{"compound": "ZrMnAs₂", "space_group": "P2₁/m, no. 11", "system": "(101̄) facet", "method": "ML-r2SCAN", "work function [eV]": 4.49}